Surrogate-model predictions

[ML-HSE06] monoclinic HfO2 (space group P21/c), complex of Li substituting for Hf and a Si atom occupying a Hf site (remark: shallow levels aren't counted): -3/-4 level, VBM-referenced = 5.41 eV
[estimated HSE06] beta-Si3N4 (space group P63/m), Se atom occupying a N site next to Te at a N site: fixed-charge binding energy for Se_N(-1) + Te_N(-1) → Se_N–Te_N(-2) = 0.08 eV
[ML-estimated r2SCAN] Si (space group Fd-3m), vacancy-mediated Br diffusion, diamond-cubic, on Si's site, paired with a vacancy of Si, charge +1: rate-limiting migration barrier = 2 eV
[ML-HSE06] quartz-type GeO2, niobium in place of one germanium atom paired with an iron atom at an interstitial site: binding energy (positive if they attract) (between neutral defects) = 0.45 eV
[estimated HSE06] 3C-SiC (space group F-43m), nearest-neighbor pair of a missing C atom and P replacing a Si atom (remark: shallow levels aren't counted): transition level above valence band (+3/+2) = 0.74 eV
[surrogate HSE06] alpha-Al2O3 (space group R-3c), Zn substituting for Al directly beside Sr occupying one Al site: binding energy (positive if they attract) (between neutral defects) = 0.77 eV
[ML-estimated HSE06] w-AlN, 1NN complex of Zr occupying one Al site with substitutional P on the N site: binding energy (positive if they attract) (P_N(0) + Zr_Al(+1) → P_N–Zr_Al(+1)) = 0.02 eV
[ML-predicted r2SCAN] In2O3, substitutional W on the In sublattice diffusing with a In vacancy [0], bixbyite: diffusion barrier = 3.09 eV
[ML-predicted r2SCAN] WS2, interstitial Br, q = +1, bulk 2H: long-range migration barrier = 0.75 eV
[ML-estimated r2SCAN] ZnS (space group F-43m), Co on interstitial sites in the +2 charge state, zinc-blende: migration barrier = 0.48 eV
[estimated r2SCAN] Ge (space group Fd-3m), Br interstitial with charge +3, diamond-cubic: migration enthalpy = 1.66 eV
[surrogate r2SCAN] C (space group Fd-3m), Bi migration by the interstitial mechanism, diamond-cubic, charge +3: migration barrier = 4.8 eV
[ML-estimated HSE06] monoclinic ZrO2 (space group P21/c), Ga_O substitutional defect as a nearest neighbour of substitutional Ge on the Zr site (remark: shallow levels aren't counted): +5/+3 level relative to the VBM = 1.74 eV
[ML-predicted HSE06] tetragonal SrTiO3 (space group I4/mcm), Ge replacing a Sr atom next to substitutional Hf on the Ti sublattice (remark: shallow levels aren't counted): +2/0 thermodynamic level (from VBM) = 2.3 eV
[ML-predicted r2SCAN] BeO (space group P63mc), interstitial Bi in the -1 charge state, wurtzite: diffusion barrier = 1.6 eV
[surrogate HSE06] ZB GaAs, nearest-neighbor pair of Se in place of one As atom and a Cl atom occupying an As site: binding energy with the Fermi level at mid-gap = -0.35 eV